Exercise 4. Use the fact that the ML-estimated resistivity ρ of MgRhIr is 44.0 microhm-centimetres. The room-temperature ML-estimated electrical resistivity in MnVCrO is 177 μΩ cm. TaZrAlC has an ML-estimated electrical resistivity of approximately 24.9 μΩ cm.